Machine-learning estimates, not calculations

Q: What does ML-predicted HSE06 give for P replacing N next to W replacing Si in sinoite (disilicon dinitride oxide) (remark: shallow levels aren't counted)?
A: The (-/2-) charge transition level above the VBM is 5.79 eV.

Task: estimate the ML-predicted HSE06 result for Li on B's site next to Zr on B's site in BN in F-43m (remark: shallow levels aren't counted).
Answer: (0/-) charge transition level above the VBM 1.32 eV

Task: estimate the ML-predicted HSE06 result for Na replacing Si next to an O vacancy in alpha-quartz silica (remark: shallow levels aren't counted).
Answer: (+/-) charge transition level above the VBM 2.76 eV

Task: estimate the surrogate HSE06 result for Nb on Hf's site next to interstitial Cu in monoclinic HfO2 in P21/c (remark: shallow levels aren't counted).
Answer: (0/2-) charge transition level above the VBM 5.13 eV

Q: What does estimated HSE06 give for B replacing Mo next to Se replacing S in 2H-molybdenum disulfide (remark: shallow levels aren't counted)?
A: The (-/2-) charge transition level above the VBM is 0.69 eV.

Task: estimate the surrogate HSE06 result for C replacing O next to Te replacing O in baddeleyite (zirconia) (remark: shallow levels aren't counted).
Answer: (0/2-) charge transition level above the VBM 3.68 eV

Task: estimate the ML-estimated HSE06 result for Al replacing Hf next to Be replacing Hf in hafnon (hafnium silicate) (remark: shallow levels aren't counted).
Answer: (-/2-) charge transition level above the VBM 1.95 eV

Task: estimate the surrogate HSE06 result for Ba replacing B next to F replacing As in c-boron arsenide (remark: shallow levels aren't counted).
Answer: (+/0) charge transition level above the VBM 0.81 eV

Q: What does ML-HSE06 give for Be replacing Hf next to a Zr vacancy in ordered Hf₀.₅Zr₀.₅O₂ in No. 7 (an ordered alloy) (remark: shallow levels aren't counted)?
A: The (-/2-) charge transition level above the VBM is 1.65 eV.

Task: estimate the ML-estimated HSE06 result for interstitial K next to interstitial N in wurtzite GaN in P63mc (remark: shallow levels aren't counted).
Answer: (+/0) charge transition level above the VBM 1.85 eV

Q: What does surrogate HSE06 give for Cu replacing C next to Ge replacing Si in 4H-silicon carbide in No. 186 (remark: shallow levels aren't counted)?
A: The (2+/+) charge transition level above the VBM is 0.06 eV.

Q: What does ML-HSE06 give for Nb replacing Ca next to O replacing F in fluorite calcium fluoride (remark: shallow levels aren't counted)?
A: The (2+/+) charge transition level above the VBM is 4.09 eV.

Task: estimate the ML-predicted HSE06 result for N replacing P next to Sr replacing In in zinc-blende indium phosphide in No. 216 (remark: shallow levels aren't counted).
Answer: (+/-) charge transition level above the VBM 0.06 eV

Task: estimate the ML-predicted HSE06 result for Te replacing O next to interstitial Cl in anatase titanium dioxide (remark: shallow levels aren't counted).
Answer: (+/0) charge transition level above the VBM 2.82 eV

Q: What does surrogate HSE06 give for substitutional Al next to substitutional Au in diamond cubic silicon in No. 227 (remark: shallow levels aren't counted)?
A: The (+/0) charge transition level above the VBM is 0.13 eV.

Task: estimate the ML-estimated HSE06 result for C replacing O next to Mn replacing Ga in beta-gallium oxide (remark: shallow levels aren't counted).
Answer: (0/-) charge transition level above the VBM 3.18 eV

Q: What does ML-predicted HSE06 give for As replacing O next to P replacing Si in zirconium silicate in No. 141 (remark: shallow levels aren't counted)?
A: The (0/2-) charge transition level above the VBM is 5.74 eV.

Q: What does ML-HSE06 give for Hf replacing Si next to interstitial vanadium in β-silicon nitride (remark: shallow levels aren't counted)?
A: The (2-/3-) charge transition level above the VBM is 5.64 eV.

Task: estimate the ML-estimated HSE06 result for Cl on O's site next to Mn on Ge's site in alpha-quartz GeO2 in P3121 (remark: shallow levels aren't counted).
Answer: (2+/+) charge transition level above the VBM 1.25 eV

Q: What does ML-predicted HSE06 give for Ag replacing In next to Ga replacing In in bixbyite indium oxide (remark: shallow levels aren't counted)?
A: The (-/2-) charge transition level above the VBM is 1.57 eV.